Machine-learning estimates

* Pb$_4$O$_2$(SeO$_4$)(OH)$_2$ (P$\bar{1}$): ML-r2SCAN + spin-orbit coupling k-linear conduction-band spin-splitting coefficient 0.0000 eV Å
* Ag2GeAs2O6 (C2/m): ML-r2SCAN + spin-orbit coupling k-linear conduction-band spin-splitting coefficient 0.0000 eV Å
* CaLaAgS$_3$ (Cmcm): ML-r2SCAN + spin-orbit coupling k-linear conduction-band spin-splitting coefficient 0.0000 eV Å
* Tl2AgH4 (I4/mmm): ML-r2SCAN + spin-orbit coupling k-linear conduction-band spin-splitting coefficient 0.0000 eV Å
* CsScSiS$_4$ (Pnma): ML-r2SCAN + spin-orbit coupling k-linear conduction-band spin-splitting coefficient 0.0000 eV Å
* C11H5AuCl2F5Ag (C2): ML-r2SCAN + spin-orbit coupling k-linear conduction-band spin-splitting coefficient 0.0813 eV Å
* Mg$_8$Sn$_7$TeO$_{24}$ (P3m1): ML-r2SCAN + spin-orbit coupling k-linear conduction-band spin-splitting coefficient 0.0746 eV Å
* Re$_2$O$_7$ (Pbca): ML-r2SCAN + spin-orbit coupling k-linear conduction-band spin-splitting coefficient 0.0000 eV Å